Machine-learning estimates, not calculations

Task: estimate the ML-estimated r2SCAN+rVV10 result for RuO<sub>2</sub>(110) covered by CuMnAs(100).
Answer: work of separation W<sub>sep</sub> 2.73 J/m^2

Task: estimate the ML-estimated r2SCAN+rVV10 result for V<sub>6</sub>Si<sub>5</sub>(011) covered by TmTl(110).
Answer: work of separation W<sub>sep</sub> 2.47 J/m^2

Task: estimate the ML-estimated r2SCAN+rVV10 result for Pnnm FeAs2(101) on F-43m CdS(100).
Answer: work of separation W<sub>sep</sub> 1.28 J/m^2

Task: estimate the ML-estimated r2SCAN+rVV10 result for BaSnF₆(01-12) on top of SrF₂(110).
Answer: work of separation W<sub>sep</sub> 0.62 J/m^2

Task: estimate the ML-estimated r2SCAN+rVV10 result for ScAlN<sub>2</sub>(110) [wurtzite (10-10)] covered by Os(0001) (remark: this method failed a lab check: work of separation).
Answer: work of separation W<sub>sep</sub> 2.57 J/m^2

Task: estimate the ML-estimated r2SCAN+rVV10 result for CeO<sub>2</sub>(110) covered by Bi<sub>4</sub>Ge<sub>3</sub>O<sub>12</sub>(110).
Answer: work of separation W<sub>sep</sub> 1.29 J/m^2

Q: What does ML-estimated r2SCAN+rVV10 give for La(001) on CoSi2(111) (fluorite structure) (remark: this method has passed no lab check, and failed one on pairs that react)?
A: The work of separation W<sub>sep</sub> is 3.34 J/m^2.

Task: estimate the ML-estimated r2SCAN+rVV10 result for MgTe<sub>2</sub>(100) covered by CoSn(10-10) (remark: this method failed a lab check: work of separation).
Answer: work of separation W<sub>sep</sub> 1.24 J/m^2

Task: estimate the ML-estimated r2SCAN+rVV10 result for Nb<sub>2</sub>AlC(0001) covered by Ti<sub>3</sub>Al(20-21).
Answer: work of separation W<sub>sep</sub> 4.8 J/m^2

Task: estimate the ML-estimated r2SCAN+rVV10 result for ScAl<sub>3</sub>(110) covered by Mo<sub>3</sub>Ge(110).
Answer: work of separation W<sub>sep</sub> 4.56 J/m^2

Q: What does ML-estimated r2SCAN+rVV10 give for PbBr<sub>2</sub>(001) covered by ZnPdF<sub>6</sub>(0001)?
A: The work of separation W<sub>sep</sub> is 0.81 J/m^2.

Q: What does ML-estimated r2SCAN+rVV10 give for Fm-3m VH2(110) on Pm-3m NiAl(111)?
A: The work of separation W<sub>sep</sub> is 3.06 J/m^2.

Q: What does ML-estimated r2SCAN+rVV10 give for AlF<sub>3</sub>(01-12) covered by SiO<sub>2</sub>(100) (I-42d)?
A: The work of separation W<sub>sep</sub> is 2.16 J/m^2.

Task: estimate the ML-estimated r2SCAN+rVV10 result for hexagonal La(0001) covered by MgPd(100).
Answer: work of separation W<sub>sep</sub> 3.14 J/m^2

Q: What does ML-estimated r2SCAN+rVV10 give for ScTe(10-13) covered by Pt(100)?
A: The work of separation W<sub>sep</sub> is 4.09 J/m^2.

Task: estimate the ML-estimated r2SCAN+rVV10 result for Ti(0001) on CaWO4(112) (scheelite structure) (remark: this method failed a lab check: a work of adhesion's change between two substrates).
Answer: work of separation W<sub>sep</sub> 2.32 J/m^2

Task: estimate the ML-estimated r2SCAN+rVV10 result for t-HfO<sub>2</sub>(001) covered by NdS<sub>2</sub>(010).
Answer: work of separation W<sub>sep</sub> 0.9 J/m^2

Task: estimate the ML-estimated r2SCAN+rVV10 result for P21/c NdS2(100) on Cmcm Sr3Sn2O7(100).
Answer: work of separation W<sub>sep</sub> 1.12 J/m^2

Task: estimate the ML-estimated r2SCAN+rVV10 result for Gd<sub>3</sub>GaO<sub>6</sub>(110) covered by W<sub>2</sub>C(010) (remark: this method failed a lab check: work of separation).
Answer: work of separation W<sub>sep</sub> 2.04 J/m^2

Task: estimate the ML-estimated r2SCAN+rVV10 result for LuN(100) covered by Sn(110) (remark: this method failed a lab check: work of separation).
Answer: work of separation W<sub>sep</sub> 0.9 J/m^2

Q: What does ML-estimated r2SCAN+rVV10 give for LaCuO<sub>2</sub>(01-12) covered by ThCu<sub>2</sub>P<sub>2</sub>(10-11)?
A: The work of separation W<sub>sep</sub> is 1.17 J/m^2.

Task: estimate the ML-estimated r2SCAN+rVV10 result for C2221 Y3TaO7(100) on Fm-3m Xe(110).
Answer: work of separation W<sub>sep</sub> 0.2 J/m^2

Q: What does ML-estimated r2SCAN+rVV10 give for P63/mmc Cd(0001) on Pm-3n W(110)?
A: The work of separation W<sub>sep</sub> is 2.66 J/m^2.

Task: estimate the ML-estimated r2SCAN+rVV10 result for NbGa<sub>3</sub>(001) covered by PtSn<sub>2</sub>(110).
Answer: work of separation W<sub>sep</sub> 1.91 J/m^2